# Values estimated by a neural network for possibly hypothetical materials (not first-principles results)

ML-r2SCAN predicts that the (10-12) surface of Zr2MoAu3 (P63/mmc) has an adsorption energy of HCOO by r2SCAN of -3.5 eV.
an ML model of the study of adsorption in HSE06+D4 (starting from r²SCAN's structures) gives the (10-11) surface of RaIrO3 (R-3m, No. 166) an adsorption energy of S by HSE06+D4 of -1.2 eV.